# Predictions of a model fitted to DFT for materials that may not exist (not first-principles results)

We ran ML-DFT (r2SCAN) on Fe₈ZrY₃ [R3m] and found that its electron-phonon resistivity at 300 K is 36.1 μΩ cm. When Zn and Ga on each other's sites in GaZnBa₂N [P2₁/m] (charge: 0) is calculated with ML-DFT (r2SCAN), the total energy change on exchanging the positions of two nearby atoms is 0.29 eV. When Ba on Al's site in AlP [F-43m] is calculated with an ML model of the study of a defect (r²SCAN, against HSE06's band edges) (remark: further charges may be stable), the E_form (mid-gap Fermi level, growth conditions favoring the defect) is 4.20 eV. We ran ML-hybrid DFT (HSE06) on Rh₄Ag₃ZnKF₁₈ [P3̄1c] and found that its predicted band-gap energy is 3.42 eV. We ran ML-DFT (r2SCAN) on Ti alloyed with Cd (T = 550 K) and found that its free energy change per solute atom on segregation from the bulk to grain boundaries is -0.26 eV. When AuTmSb [F4̄3m] is calculated with ML-DFT (r2SCAN), the shear modulus of elasticity is 21.5 GPa. When the GaSb₀.₃₁₂₅As₀.₆₈₇₅/Hg₀.₂₅Zn₀.₇₅S₀.₅Te₀.₅ heterojunction on GaAs(001) is calculated with ML-HSE06 + SOC (remark: this method failed a lab check), the conduction band offset E_c(Hg₀.₂₅Zn₀.₇₅S₀.₅Te₀.₅) − E_c(GaAs₀.₆₈₇₅Sb₀.₃₁₂₅) is -0.10 eV. When the LaPt₂/ZnSe (001) metal-semiconductor junction is calculated with ML-r²SCAN with HSE06 band edges (remark: this method failed a lab check), the Schottky barrier height for electrons is 0.60 eV. When amorphous Al46Hf27Si27 oxynitride with 21% N is calculated with ML-r²SCAN+rVV10 (remark: a learned potential made the glass), the density is 5.04 g/cm³. When Y2MoN3 [C2/c] is calculated with ML-DFT (r2SCAN), the predicted band-gap energy is 0.00 eV. When In₂DyLaO₆ [Pmn2₁] is calculated with ML-hybrid DFT (HSE06) (remark: 4f levels left out), the predicted band-gap energy is 4.25 eV. When C₅H₄NiN₃O [Pnma] is calculated with ML-hybrid DFT (HSE06), the predicted band-gap energy is 3.25 eV. When Al₂BaAs₂ [P2/m] is calculated with ML-DFT (r2SCAN), the electron band mass is 0.38 m0. We ran ML-r²SCAN+U and HSE06 on V₂Lu₂O₇ [P1̄] and found that its ion-clamped dielectric constant is 4.42. When RhErBa₃O₆ [R3̄c] (absolute temperature 300 K) is calculated with ML-DFT (r2SCAN), the lattice thermal conductivity without isotope scattering is 5.8 W/m-K. We ran ML-HSE06 + SOC on the InAs/MgSe₀.₇₅S₀.₂₅ heterojunction on GaAs(001) (remark: this method failed a lab check) and found that its conduction band offset E_c(MgS₀.₂₅Se₀.₇₅) − E_c(InAs) is 1.08 eV.